# Output of a DFT surrogate for materials that may not exist (not first-principles results)

1. C15H10CsNO4 (No. 4), O vacancy migration, ion charge: -2, path: the easiest: ML-r2SCAN on a learned potential's paths migration barrier 1.1 eV
2. Nb3Ga2/BP(110) contact: ML-r2SCAN meta-GGA interface energy 1.7 J/m²
3. Ca2Ag11Cl6F9 (C2/c): ML-r2SCAN meta-GGA electron effective mass 0.5 electron masses
4. Zr–Ti–Si–O glass (17.7 at.% Zr, 11.7 at.% Ti, 4 at.% Si and 66.7 at.% O): ML-r2SCAN+rVV10 (remark: a learned potential made the glass) density 4.6 g/cm³
5. SrHfO3 (I4/mcm), interstitial H: an ML model of the study of a defect (r2SCAN, against HSE06's band edges) (remark: further charges may be stable) defect's formation energy in mid-gap, under the growth that favours it 1.2 eV
6. Mo2B on CdS(000-1): ML-r2SCAN with HSE06 band edges (remark: this method failed a lab check) electron barrier 0.4 eV
7. InP4 (No. 92), In vacancy, at the defect's most favorable μ limit: ML-r2SCAN with HSE06 band edges (remark: further charges may be stable) formation energy with Fermi level in mid gap 0.9 eV
8. Sn3InMn2Ca2 (No. 8): ML-r2SCAN meta-GGA bulk modulus 50 GPa